{"formula": "HgZnO2", "sg": "C2/m", "xc": "ML-DFT (r2SCAN)", "vibrational free energy F_vib at T = 298 K [meV per atom]": 5}
{"formula": "rhombohedral La4GeCF4", "sg": "R-3m", "xc": "ML-r2SCAN+rVV10", "vibrational free energy F_vib at T = 298 K [meV per atom]": -13}
{"formula": "orthorhombic CaSc13Bi3Sb7Au7", "sg": "Imm2", "xc": "ML-r2SCAN+rVV10", "vibrational free energy F_vib at T = 298 K [meV per atom]": -41}
{"formula": "monoclinic KAsF4", "sg": "P21", "xc": "ML-DFT (r2SCAN)", "vibrational free energy F_vib at T = 298 K [meV per atom]": -7}
{"formula": "orthorhombic InTb2Ca4SbSe10", "sg": "Cmc21", "xc": "ML-r2SCAN+rVV10", "vibrational free energy F_vib at T = 298 K [meV per atom]": -42}
{"formula": "hexagonal Fe2Ba3SeO9", "sg": "P63mc", "xc": "ML-r2SCAN+U", "vibrational free energy F_vib at T = 298 K [meV per atom]": 25}
{"formula": "orthorhombic ScCuBaSe3", "sg": "Cmcm", "xc": "ML-DFT (r2SCAN)", "vibrational free energy F_vib at T = 298 K [meV per atom]": -39}
{"formula": "rhombohedral ScAsO3", "sg": "R-3c", "xc": "ML-r2SCAN+U", "vibrational free energy F_vib at T = 298 K [meV per atom]": 38}
{"formula": "cubic Fe2ZnO4", "sg": "Fd-3m", "xc": "ML-DFT (r2SCAN)", "vibrational free energy F_vib at T = 298 K [meV per atom]": 41}
{"formula": "rhombohedral InSbO3", "sg": "R3m", "xc": "ML-DFT (r2SCAN)", "vibrational free energy F_vib at T = 298 K [meV per atom]": 22}
{"formula": "monoclinic Cs2Co3V2O10H2", "sg": "C2/m", "xc": "ML-r2SCAN+U", "vibrational free energy F_vib at T = 298 K [meV per atom]": 57}
{"formula": "orthorhombic AlLi3As2", "sg": "Ibam", "xc": "ML-r2SCAN+rVV10", "vibrational free energy F_vib at T = 298 K [meV per atom]": 4}
{"formula": "hexagonal Co6Si2C", "sg": "P-62m", "xc": "ML-DFT (r2SCAN)", "vibrational free energy F_vib at T = 298 K [meV per atom]": 22}
{"formula": "orthorhombic AgFe2AlK2P6", "sg": "Ibam", "xc": "ML-DFT (r2SCAN)", "vibrational free energy F_vib at T = 298 K [meV per atom]": -2}
{"formula": "monoclinic ZrSc2O5", "sg": "P2/m", "xc": "ML-DFT (r2SCAN)", "vibrational free energy F_vib at T = 298 K [meV per atom]": 46}
{"formula": "monoclinic MnTeSe4", "sg": "C2/m", "xc": "ML-r2SCAN+rVV10", "vibrational free energy F_vib at T = 298 K [meV per atom]": -40}
{"formula": "monoclinic RuMnNi2O8", "sg": "P2/m", "xc": "ML-r2SCAN+U", "vibrational free energy F_vib at T = 298 K [meV per atom]": 53}
{"formula": "monoclinic MgTlO3", "sg": "P21/c", "xc": "ML-DFT (r2SCAN)", "vibrational free energy F_vib at T = 298 K [meV per atom]": 29}
{"formula": "triclinic Cu3Cr8ScBaTe17", "sg": "P-1", "xc": "ML-DFT (r2SCAN)", "vibrational free energy F_vib at T = 298 K [meV per atom]": -43}
{"formula": "monoclinic CaAu2S4O16", "sg": "C2/m", "xc": "ML-DFT (r2SCAN)", "vibrational free energy F_vib at T = 298 K [meV per atom]": 66}
{"formula": "orthorhombic Fe3K2O4", "sg": "Fddd", "xc": "ML-DFT (r2SCAN)", "vibrational free energy F_vib at T = 298 K [meV per atom]": 10}
{"formula": "rhombohedral Ni2YP2", "sg": "R-3m", "xc": "ML-DFT (r2SCAN)", "vibrational free energy F_vib at T = 298 K [meV per atom]": 0}
{"formula": "monoclinic Cr3KS5", "sg": "C2", "xc": "ML-DFT (r2SCAN)", "vibrational free energy F_vib at T = 298 K [meV per atom]": 6}
{"formula": "cubic CSe2O6", "sg": "Pa-3", "xc": "ML-DFT (r2SCAN)", "vibrational free energy F_vib at T = 298 K [meV per atom]": 57}
{"formula": "tetragonal GaSm2O3N", "sg": "I4mm", "xc": "ML-DFT (r2SCAN)", "vibrational free energy F_vib at T = 298 K [meV per atom]": 26}
{"formula": "rhombohedral DyRbS2", "sg": "R-3m", "xc": "ML-r2SCAN+rVV10", "vibrational free energy F_vib at T = 298 K [meV per atom]": -29}
{"formula": "monoclinic Ca2Ge3Te8", "sg": "C2/m", "xc": "ML-r2SCAN+rVV10", "vibrational free energy F_vib at T = 298 K [meV per atom]": -59}
{"formula": "triclinic HgCdZn6Te4Se4", "sg": "P-1", "xc": "ML-r2SCAN+rVV10", "vibrational free energy F_vib at T = 298 K [meV per atom]": -48}
{"formula": "cubic RhNaAg2F6", "sg": "Fm-3m", "xc": "ML-DFT (r2SCAN)", "vibrational free energy F_vib at T = 298 K [meV per atom]": -9}
{"formula": "rhombohedral HfNBr", "sg": "R-3m", "xc": "ML-r2SCAN+rVV10", "vibrational free energy F_vib at T = 298 K [meV per atom]": 12}
{"formula": "monoclinic ordered AcTe0.5Se2.5", "sg": "Pm", "xc": "ML-r2SCAN+rVV10", "vibrational free energy F_vib at T = 298 K [meV per atom]": -56}
{"formula": "orthorhombic Sn4Cd8HfGe3P16", "sg": "Pmm2", "xc": "ML-DFT (r2SCAN)", "vibrational free energy F_vib at T = 298 K [meV per atom]": -14}